# Neural-network predictions

1. polar orthorhombic hafnia-structured HfO2(210)–Al3Sc(111) interface: ML-r2SCAN+rVV10 with HSE06 band edges electron barrier 1.99 eV